material=Na₂BaNi(PS₄)₂ [P3̄m1], property=ML-estimated c lattice parameter, value=13.86 Å